Surrogate-model predictions

Within ML-estimated r²SCAN+rVV10, Pm-3m CoGa(111) on P63/mmc Ho(0001) is found to have a work of separation of 4.1 J/m². Within ML-estimated r²SCAN+rVV10, P4/mbm Ta3B2(110) on Im-3m Mo(110) is found to have a work of separation of 6.83 J/m². the orthorhombic NiSb₂(010)/orthorhombic Ni₃B(001) interface was studied in ML-estimated r²SCAN+rVV10, where its work of separation equals 2.93 J/m². the cubic Fe₄N(110)/orthorhombic V₆Si₅(011) interface was studied in ML-estimated r²SCAN+rVV10, where its work of separation equals 3.65 J/m². Within ML-estimated r²SCAN+rVV10, P4/nmm ThOS(001) on P4/nmm BaHBr(001) is found to have a work of separation of 0.29 J/m². Within ML-estimated r²SCAN+rVV10, R-3m Y2C(10-14) on Fm-3m SrO(100) (remark: this method failed a lab check: work of separation) is found to have a work of separation of 1.67 J/m². Within ML-estimated r²SCAN+rVV10, the cubic Nb₃Sn(100)/tetragonal ZrO₂(001) interface (remark: this method failed a lab check: work of separation) is found to have a work of separation of 2.11 J/m². P63/mmc MgMoN2(0001) on Fd-3m CoCr2O4(111) was studied in ML-estimated r²SCAN+rVV10, where its work of separation equals 1.88 J/m².